Estimates for ideal, clean interfaces

{"compound": "body-centered cubic W (110) deposited on ScB12 (110)", "method": "ML-predicted r2SCAN+rVV10", "work of separation [J/m²]": 4.76}
{"compound": "Cu15Si4 (100) deposited on V5Si3 (110)", "method": "ML-predicted r2SCAN+rVV10", "work of separation [J/m²]": 3.83}
{"compound": "WTe2 (001) deposited on Be (10-11)", "method": "ML-predicted r2SCAN+rVV10", "work of separation [J/m²]": 0.3}
{"compound": "PaIr3 (100) deposited on TiAlN2 (110) [rock salt (100)]", "method": "ML-predicted r2SCAN+rVV10", "work of separation [J/m²]": 3.98}